Crystal, Space group, Case, Method, Ionization potential [eV]
Ca2SiO4, Fd-3m, "(100) surface, from the bulk band edges", ML-DFT (r2SCAN), 5.73